Values estimated by a neural network for possibly hypothetical materials

Cu(111) bonded to LaScO$_3$(001) (orthorhombic perovskite structure) / ML-r2SCAN+rVV10 (remark: this method failed a lab check) / work of separation: 1.18 J/m²
CoAl(110) bonded to SrF$_2$(110) (fluorite structure) / ML-r2SCAN+rVV10 (remark: this method failed a lab check) / work of separation: 0.48 J/m²
Mg(0001) bonded to TiO$_2$(110) (rutile structure) / ML-r2SCAN+rVV10 (remark: this method failed a lab check) / work of separation: 2.04 J/m²
Ir(111) bonded to Ti-terminated Ti$_3$AlC$_2$(0001) (312 MAX structure) / ML-r2SCAN+rVV10 (remark: this method failed a lab check) / work of separation: 6.26 J/m²